Approximate values: calculated results with some random noise added.

The predicted association energy for neutral defects (positive means attraction) for the N-N pair (N_{Se}–N_{Se}) in 2H-WSe₂ (P6₃/mmc), using approximate HSE06, is about 0.4 eV.
The association energy for neutral defects (positive means attraction) for the Li-S pair (Liᵢ–S_{O}) in α-quartz SiO₂ (P3₂21) (remark: the host may rearrange around S_O–Li_i(0)), according to approximate HSE06, is 0.1 eV.
For the Mg-Ga pair (Mg_{Zn}–Ga_{Zn}) in zincite (ZnO), the association energy for neutral defects (positive means attraction) at the approximate HSE06 level of theory is 0.20 eV.
If you need the association energy for neutral defects (positive means attraction) for the vacancy-C pair (Vac_{N}–C_{N}) in wurtzite AlN (P6₃mc), approximate HSE06 gives 3.40 eV.
What does approximate HSE06 give for the association energy for neutral defects (positive means attraction) of the Na-Ag pair (Na_{Zn}–Ag_{Zn}) in zinc-blende ZnS (F-43m)? about 1.35 eV.
For the association energy for neutral defects (positive means attraction) for the Si-Mo pair (Si_{In}–Mo_{In}) in bixbyite In₂O₃ (Ia-3), the approximate HSE06 value is about -0.20 eV.
Within approximate HSE06, the association energy for neutral defects (positive means attraction) for the Si-C pair (Si_{As}–C_{As}) in cubic GaAs comes to about 0.00 eV.
The approximate HSE06 data give the association energy for neutral defects (positive means attraction) for the S-Be pair (S_{As}–Be_{Ga}) in cubic GaAs as 1.94 eV.
[approximate HSE06] The association energy for neutral defects (positive means attraction) for Na on Mg's site next to Ti on Mg's site in MgO (Fm-3m) is 5.33 eV.
Approximate HSE06 | Al on Si's site next to As on Si's site in diamond cubic Si (Fd-3m) | association energy for neutral defects (positive means attraction) | 2.05 eV
Result for the Al-Al pair (Al_{Hf}–Al_{Hf}) in HfZrO₄ (Pc, ordered alloy structure) (remark: the host may rearrange around Al_Hf–Al_Hf(0)), approximate HSE06 level, association energy for neutral defects (positive means attraction): about 1.49 eV.
With approximate HSE06, the association energy for neutral defects (positive means attraction) for Hf on In's site next to Mo on In's site in bixbyite In2O3 (Ia-3) is about -0.6 eV.
Approximate HSE06 predicts the association energy for neutral defects (positive means attraction) for the vacancy-F pair (Vac_{O}–F_{O}) in sinoite (Si₂N₂O) (remark: the host may rearrange around F_O(0)) to be about 0.2 eV.
For a system consisting of the Lu-La pair (Lu_{Hf}–La_{Hf}) in baddeleyite-type HfO₂ (remark: the host may rearrange around La_Hf–Lu_Hf(0)), the approximate HSE06 association energy for neutral defects (positive means attraction) is 1.14 eV.
For the association energy for neutral defects (positive means attraction) of the Zn-Si pair (Zn_{Ga}–Si_{Ga}) in wurtzite GaN, approximate HSE06 yields 3.6 eV.
The value we adopt for the approximate HSE06 association energy for neutral defects (positive means attraction) of the N-N pair (N_{S}–N_{S}) in tungstenite (WS₂) (P6₃/mmc) is about 0.00 eV.
